Task: estimate the ML-DFT (r2SCAN) result for Ta₃Ga₂ (space group R3̄m).
Answer: electron-phonon resistivity at 300 K 17 micro-ohm cm

Task: estimate the ML-r2SCAN with HSE06 band edges result for Zr₂Pd on top of 4H-SiC(0001) (remark: this method failed a lab check).
Answer: Schottky barrier height for electrons 1.1 eV

Q: What does ML-DFT (r2SCAN) give for a Zn₄Rh(110) slab (space group I4/m)?
A: The work function φ is 3.9 eV.

Q: What does ML-DFT (r2SCAN) give for Na₄WSe₄S (space group Pna2₁)?
A: The effective mass of electrons is 1.9 m0.

Q: What does ML-RPBE give for a Sc₂CoInSn₂(112̄1) slab (space group P3m1)?
A: The E_ads(H) from RPBE is -0.8 eV.

Q: What does ML-DFT (r2SCAN) give for SrY₂Zn₃ (space group P4/mmm)?
A: The K0 is 48 GPa.

Task: estimate the ML-r2SCAN+rVV10 result for Ag₁₃Ga₅ (space group Pm).
Answer: enthalpy of formation 0.0 eV atom⁻¹

Q: What does ML-DFT (r2SCAN) give for MoAl₅ on top of H-terminated diamond(110)?
A: The interface energy E_int is 0.7 J/m².

Task: estimate the ML-DFT (r2SCAN) result for Sr₂SnTiO₆ (space group R3̄m).
Answer: effective mass of electrons 1.7 m0

Task: estimate the ML-r2SCAN+D3 result for amorphous As23Ge16Se61 (remark: a learned potential made the glass).
Answer: formation energy per atom (ΔEf) -0.1 eV atom⁻¹

Task: estimate the ML-r2SCAN+rVV10 result for Cs3GaS3 (space group P21/c).
Answer: effective mass of electrons 0.4 m0

Task: estimate the ML-r2SCAN+rVV10 with HSE06 band edges result for a cubic LuMg(111) contact on hexagonal tungsten disulfide (0001) (remark: this method failed a lab check).
Answer: Schottky barrier height for electrons 0.5 eV

Task: estimate the ML-DFT (r2SCAN) result for Ca₂Ir₃O₈ (space group C2/m).
Answer: elastic shear modulus 45 GPa

Q: What does ML-r2SCAN+rVV10 give for amorphous Ge₅₇Si₄₃ (remark: a learned potential made the glass)?
A: The tensile modulus is 94 GPa.

Task: estimate the ML-hybrid DFT (HSE06) result for TaBiO₄ (space group Cc).
Answer: enthalpy of formation -2.2 eV atom⁻¹

Task: estimate the ML-r2SCAN+rVV10 result for BaMgSn₂Se₆ (space group P2₁2₁2₁).
Answer: elastic shear modulus 15 GPa